ML estimates for real and hypothetical materials:

Calculations on orthorhombic FeInF6 (Amm2) with ML-r2SCAN+U, with HSE06's ε∞ yield a static permittivity of 7.0.
Calculations on tetragonal MgSc5Ti4 (P4/mmm) with ML-r²SCAN yield a bulk modulus of 66 GPa.
Calculations on the (110) facet of monoclinic Mo2Ba4NaN7 (P2/c) with ML-r²SCAN yield an ionization energy of 2.69 eV.
With ML-r²SCAN, we obtain for La7Ni2Te2 (Imm2) (remark: without LO-TO splitting) a top optical phonon of 156 cm-1.
With ML-r2SCAN+rVV10, we obtain for hexagonal Zn21Mn12Sc2S36 (P-6m2) a predicted band gap of 1.63 eV.
Calculations on tetragonal Al3Sc5C4 (P4/mbm) with ML-r²SCAN yield an energy of formation of -0.62 eV/atom.
Calculations on tetragonal FeLa2O4 (I4/mmm) with ML-r²SCAN yield a predicted band gap of 0.08 eV.
With ML-r2SCAN+U, we obtain for the point defect Vac_Mn^0 in triclinic NiMn2Ba2P4O15 (P-1) (Mn-rich) a defect formation energy of 4.98 eV.